# Properties predicted by machine learning for materials that may not exist

We ran ML-r2SCAN+rVV10 on C6H10Cu4I4N8S2 (space group P-1) and found that its electron effective mass m* is 9.0 m_e. We ran ML-r²SCAN on Ba1 La4 Mg2 O10 Ra1 (space group Immm, #71) and found that its predicted VBM–CBM gap is 3.16 eV. We ran ML-r²SCAN on Al7 O46 P10 Rh7 (space group C2, #5) and found that its electronic dielectric constant is 3.79. We ran ML-r²SCAN on the (010) surface of LiSmMo2O8 (space group P2/c) and found that its surface formation energy is 0.38 J/m2. When Ac1 Ba1 Bi4 Cu3 Th1 (space group P1, #1) is calculated with ML-r2SCAN+rVV10, the K_0 is 63 GPa. When the (0001) facet of C2 Ga1 In1 Nb4 (space group P6̄m2, #187) is calculated with ML-RPBE, the chlorine adsorption energy calculated with the RPBE functional is -2.38 eV. When Ir with V in solid solution (550 K) is calculated with ML-r²SCAN, the Gibbs energy of GB segregation is -0.15 eV. When Ni with Ge in solid solution (650 K) is calculated with ML-r²SCAN, the Gibbs energy of GB segregation is -0.37 eV. When Pb on CdZnTe2(110) is calculated with ML-r²SCAN, the interface energy per unit area is 0.29 J/m2. When a dilute Sb solute in hafnium metal (space group P6₃/mmc, #194) is calculated with ML-r²SCAN, the heat of solution ΔH_sol from the pure element is -0.86 eV. We ran an ML model of a dielectric-dependent hybrid with spin–orbit coupling on the Sr₀.₅Pb₀.₅Zr₀.₇₅Ti₀.₂₅O₃/KTaO₃ heterojunction, strained to LaInO₃ (001) (remark: this method failed a lab check) and found that its E_v(Sr₀.₅Pb₀.₅Zr₀.₇₅Ti₀.₂₅O₃) - E_v(KTaO₃) is 0.72 eV. We ran ML-r²SCAN on Fe4 O1 P14 Zr1 (space group P4/m, #83) and found that its ΔH_f is -0.48 eV per atom. We ran ML-r2SCAN+rVV10 on the Al-terminated Ti₂AlN (0001)/Ta (110) interface (remark: this method failed a lab check) and found that its ideal work of separation is 4.10 J/m2. When Be3 Mg2 P8 Sb2 Si6 (space group P1̄, #2) is calculated with ML-HSE06, the ΔH_f is -0.26 eV per atom. We ran ML-r2SCAN with HSE06 band edges on Ti3Ga on SiGe(001) (remark: this method failed a lab check) and found that its E_c − E_F at the interface is 0.50 eV. We ran ML-r²SCAN on the (101) surface of Ag2CdTiS4 (space group I-4) and found that its surface formation energy is 0.40 J/m2.